Properties predicted by machine learning for known or invented materials.

ML-r2SCAN run on Ag7CoLi8Mg14Pt2 (P-3m1) finished: E_f = -0.25 eV/atom
ML-r2SCAN run on GaIn4Mg12Ti6 (P-4m2), single Mg ↔ Ti site swap, charge: 0 finished: swap energy ΔE_swap for two nearby atoms = 0.19 eV
ML-HSE06 run on Ga32O47S (C2) finished: G = 89 GPa
ML-r2SCAN run on a-Al2O3 with a crystalline YZrHf2 overlayer, with 2 interfacial O atoms per nm² (remark: a learned potential made the glass; this method failed a lab check) finished: effective work function = 3.44 eV
ML-HSE06 with spin–orbit coupling run on junction between germanium and In0.375Al0.25Ga0.375As0.5625P0.4375, strained to ZnTe (001) (remark: this method failed a lab check) finished: conduction band offset Ec(In0.375Al0.25Ga0.375As0.5625P0.4375) − Ec(Ge) = 0.44 eV
ML-r2SCAN+rVV10 with HSE06 band edges run on AlRb2Sb2Tl (Ibam), C_{Sb} defect (remark: further charges may be stable) finished: (0/-1) CTL above the VBM = 0.24 eV
ML-r2SCAN+rVV10 run on SrCdF4 (Cmc21), (001) surface finished: γ_surf = 0.65 J m⁻²
ML-r2SCAN+rVV10 with HSE06 band edges run on indium tantalate (−111)/niobium (110) interface finished: n-type barrier height = 1.40 eV
ML-r2SCAN run on CdGaPS(010) (Pmn2_1) finished: ionisation energy = 5.44 eV
ML-r2SCAN run on glassy hafnium yttrium titanium oxide (Y/(Hf+Y+Ti) = 0.1, Ti/(Hf+Y+Ti) = 0.06) (remark: a learned potential made the glass) finished: static dielectric constant = 19.7
ML-r2SCAN run on W, Sc at infinite dilution finished: solution energy relative to the elemental solute = 0.17 eV
ML-r2SCAN+rVV10 run on Cl4ORb2Se (Cmcm) finished: G = 8.2 GPa